Estimated by a model fitted to DFT

SiC (F-43m), Ru migration by the vacancy mechanism, 3C, on Si's site, paired with a vacancy of Si, charge -1 by ML-predicted DFT-r2SCAN → migration barrier 3.73 eV
zincblende ZnTe (F-43m), diffusion of the S_Te-V_Te complex, q=+2 by estimated DFT-r2SCAN → migration barrier 1.43 eV